Machine-learning estimates, not calculations

cubic NbC(100)/cubic Lu2Ti2O7(100) interface; surrogate r²SCAN+rVV10 (remark: this method failed a lab check: work of separation); work of interfacial separation: 1.05 J m⁻²
Pnma Pt2Ge3(100) on P42/nmc HfO2(001); surrogate r²SCAN+rVV10 (remark: this method failed a lab check: work of separation); work of interfacial separation: 0.87 J m⁻²